A fitted model's guesses for real and hypothetical materials:

ML-r2SCAN run on iron (P6₃/mmc), S as a dilute alloying solute finished: enthalpy of solution from the pure element = 0.5 eV